Approximate values from a learned model for possibly hypothetical materials (not calculations):

At the ML-r2SCAN level, CsLiNb2H4S2O6 (P-1) shows a C$_{11}$ of 48 GPa.

At the ML-r2SCAN level, Sr$_3$Si$_2$O$_7$ (P31m, No. 157) shows a C$_{11}$ of 146 GPa.